Machine-learning estimates, not calculations

Q: What does ML-estimated r2SCAN+rVV10 give for the trigonal Ta2C(0001)/hexagonal PdTe(0001) interface?
A: The interfacial work of separation is 3.44 J/m^2.

Q: What does ML-estimated r2SCAN+rVV10 give for the rhombohedral Ba3Nb2O8(01-12)/trigonal Ge3N4(10-10) interface?
A: The interfacial work of separation is 1.76 J/m^2.

Task: estimate the ML-estimated r2SCAN+rVV10 result for the cubic ErAuSn(110)/cubic ScPtSb(110) interface.
Answer: interfacial work of separation 3.09 J/m^2

Q: What does ML-estimated r2SCAN+rVV10 give for the hexagonal Ru(0001)/cubic ZrW2(110) interface?
A: The interfacial work of separation is 5.33 J/m^2.